{"formula": "In0.25Al0.75As/AlAs0.5625Sb0.4375 on InP(110)", "xc": "ML-HSE06 + SOC", "remark": "this method failed a lab check", "ΔE_v (first layer relative to the second layer) [eV]": -0.27}
{"formula": "lithium bromide (110) on a hexagonal molybdenum ditelluride (0001) substrate", "xc": "ML-r2SCAN+rVV10", "remark": "this method failed a lab check", "W_sep [J m⁻²]": 0.23}
{"formula": "Pr6CrO12", "sg": "R-3", "xc": "ML-r²SCAN", "directionally averaged lattice thermal conductivity κ_l at room temperature for a monoisotopic composition (Peierls–Boltzmann equation, r2SCAN) [W m-1 K-1]": 2.50}
{"formula": "Ba0.5Sr0.5Hf0.25Ge0.75O3/PbSn0.25Ti0.75O3 heterojunction grown on SrTiO3(001)", "xc": "an ML model of a dielectric-dependent hybrid + SOC", "remark": "this method failed a lab check", "ΔE_v (first layer relative to the second layer) [eV]": -1.12}
{"formula": "Lu3SbO3", "sg": "Ama2", "xc": "ML-r²SCAN", "electron effective mass m* [m_0]": 1.49}
{"formula": "Rb2ThZn2TeSe2S2", "sg": "C2/c", "xc": "ML-r²SCAN", "E_f [eV/atom]": -1.41}
{"formula": "AlGe", "sg": "Cm", "xc": "ML-r²SCAN", "plasma energy [eV]": 4.78}
{"formula": "HgZn3Te4", "sg": "P-43m", "case": "Zn and Hg on each other's sites, charge: 0", "xc": "ML-r2SCAN+rVV10", "formation energy of a close antisite pair [eV]": -0.02}
{"formula": "hexagonal lanthanum(0001) on a niobium-germanium(100) substrate", "xc": "ML-r2SCAN+rVV10", "remark": "this method failed a lab check", "W_sep [J m⁻²]": 2.71}
{"formula": "Fr2AuI7", "sg": "I4/mmm", "xc": "ML-HSE", "high-frequency dielectric constant": 7.02}
{"formula": "MnRh2S4", "sg": "Fd-3m", "case": "(110)-oriented surface", "xc": "ML-r²SCAN", "surface formation energy [J m⁻²]": 1.17}
{"formula": "crystalline TaAlC2/a-Al2O3 interface, interfacial oxygen 2 nm⁻²", "xc": "ML-r²SCAN", "remark": "a learned potential made the glass", "work of separation W_sep without relaxation [J m⁻²]": 2.74}